# Machine-learning estimates for real and hypothetical materials (not simulated directly)

ML-r²SCAN gives a rhombohedral TiNb4Re4Fe(10-14) slab (R-3m) a work function of 3.9 eV.
ML-r²SCAN gives Al-Pd-Zr amorphous alloy (29 at.% Pd and 16 at.% Zr, balance Al) (remark: a learned potential made the glass; the modulus is about 15% above a fully relaxed glass's) a Young's modulus of 118 GPa.
ML-r²SCAN+rVV10 predicts that tetragonal Ga2GeTe (I-42d) (temperature: 300) has a mean lattice thermal conductivity with one isotope of each element at 300 K by the Boltzmann equation in r2SCAN of 11 W/(m K).
ML-r²SCAN predicts that a-Si15.7Al14.5Sc8O55N6.8 (remark: a learned potential made the glass) has a formation energy of -2.9 eV/atom.
ML-r²SCAN predicts that NbMg4Pt15 (P4/mmm) has an energy of formation of -0.7 eV per atom.
ML-r²SCAN+rVV10 predicts that triclinic Tl2SiTe3 (P-1) has an energy of formation of -0.2 eV per atom.
ML-r²SCAN+rVV10 gives RbLiGd2S4 (Cc) a mean lattice thermal conductivity with one isotope of each element at 300 K by the Boltzmann equation in r2SCAN of 2.3 W/(m K).
ML-r²SCAN predicts that an orthorhombic AcMgSi(001) slab (Pnma) has a surface energy of 0.8 J/m².
ML-r²SCAN gives HfC on c-BN(110) an interface energy of 3.7 J/m².
ML-r²SCAN predicts that a monoclinic TiTaMo(20-1) slab (C2/m) has a work function of 4.6 eV.
ML-r²SCAN gives the Ra_B–B_Ra double antisite in rhombohedral Ra2EuB6O12 (R-3) (charge: 0) an energy to exchange two nearby atoms of 4.5 eV.
ML-r²SCAN gives cubic SrBi4Cu3O12 (Im-3) an energy of formation of -1.2 eV per atom.